These calculated values have been blurred a little, so none is exact

* wurtzite AlN, nearest-neighbor pair of a vacancy on the N site and an Y atom occupying an Al site: approximate HSE06 position of the +3/+2 level above the VBM 0.84 eV